Estimated by a model fitted to DFT

monoclinic hafnium(IV) oxide, defect pair of N incorporated on the O sublattice and interstitial N; ML-DFT-HSE06 (remark: shallow levels aren't counted); trap level Et − Ev (-2/-4): 4 eV
ZnO (zinc monoxide), defect pair of Cu incorporated on the Zn sublattice and P incorporated on the O sublattice; estimated DFT-HSE06 (remark: shallow levels aren't counted); trap level Et − Ev (+4/+3): 0.09 eV
HfZrO4 [Pc], vacancy of Zr next to a vacancy of Zr, an ordered alloy; ML-estimated DFT-HSE06 (remark: shallow levels aren't counted); trap level Et − Ev (-3/-4): 2.08 eV
β-Ga2O3 [C2/m], Cl on O's site next to interstitial Fe; surrogate DFT-HSE06 (remark: shallow levels aren't counted); trap level Et − Ev (+3/+2): 1.71 eV
monoclinic zirconium(IV) oxide [P21/c, No. 14], defect pair of C incorporated on the Zr sublattice and Si incorporated on the Zr sublattice; ML-DFT-HSE06 (remark: shallow levels aren't counted); trap level Et − Ev (-2/-4): 4.79 eV
4H-SiC [P63mc], Mn on C's site next to Zn on C's site; surrogate DFT-HSE06 (remark: shallow levels aren't counted); trap level Et − Ev (+1/0): 1.33 eV
BN [F-43m], Be on B's site next to Ga on B's site; surrogate DFT-HSE06 (remark: shallow levels aren't counted); acceptor ionization energy (0/-1): 0.43 eV
2H-MoS2 [P63/mmc], C on Mo's site next to interstitial Na; surrogate DFT-HSE06 (remark: shallow levels aren't counted); acceptor ionization energy (0/-1): 0.5 eV
low quartz (silicon(IV) oxide), defect pair of Sb incorporated on the Si sublattice and Sn incorporated on the Si sublattice; estimated DFT-HSE06 (remark: shallow levels aren't counted); trap level Et − Ev (+1/-1): 4.47 eV
cubic diamond (carbon), defect pair of a substitutional Si impurity and a native C interstitial; estimated DFT-HSE06 (remark: shallow levels aren't counted); trap level Et − Ev (-1/-2): 4.59 eV